Surrogate-model predictions

monoclinic HfO2 (P21/c), extra Cu atom between lattice sites and an interstitial Fe atom on neighbouring sites by ML-predicted HSE06 (remark: shallow levels aren't counted) => transition level above valence band (-1/-2) 5.57 eV
diamond, interstitial N atom and an interstitial N atom side by side by ML-HSE06 => E_B (neutral) 4.15 eV
4H-SiC (P63mc), Ti at a site normally held by Si immediately neighbouring substitutional C on the Si site by ML-HSE06 => pair binding energy at total charge 0 0.07 eV
GaSb, Mo atom at an interstitial site in charge state +1, zinc-blende by surrogate r2SCAN => long-range migration barrier 0.84 eV
2H-AlN, nearest-neighbor pair of sodium at an aluminum site and substitutional manganese on the aluminum sublattice by estimated HSE06 => pair binding energy for a Fermi level at the conduction band's bottom -1.03 eV
wurtzite BeO, S_O-V_O pair by surrogate HSE06 (remark: shallow levels aren't counted) => ε(-2/-4) referenced to the valence band edge 8.89 eV
HfSiO4 (I41/amd), one Cu atom in place of a host Si atom as a nearest neighbour of S occupying one O site by surrogate HSE06 => pair binding energy (Cu_Si(-1) + S_O(0) → Cu_Si–S_O(-1)) 2.57 eV
β-Ga2O3, substitutional Ti on the Ga sublattice paired with a H atom at an interstitial site by ML-estimated HSE06 => energy lowering upon pairing, Ti_Ga(+1) + H_i(+1) → Ti_Ga–H_i(+2) -0.39 eV
monoclinic ZrO2 (P21/c), As replacing a Zr atom next to a Ga atom occupying an O site by ML-HSE06 => energy released by the reaction As_Zr(-1) + Ga_O(-1) → As_Zr–Ga_O(-2) 1.59 eV
Al2O3, interstitial Ru atoms carrying total charge +2, θ-phase by surrogate HSE06 => migration barrier 1.17 eV
hexagonal La2O3 (P-3m1), Be on La's site next to Re on La's site by ML-HSE06 => charge-conserving binding energy for Be_La(+1) + Re_La(+4) → Be_La–Re_La(+5) 0.25 eV
rutile SnO2 (P42/mnm), first-neighbour pair formed by an extra Mn atom between lattice sites and the Sn_O substitutional defect by surrogate HSE06 => binding energy (positive if they attract) (Sn_O(+4) + Mn_i(+4) → Sn_O–Mn_i(+8)) -3 eV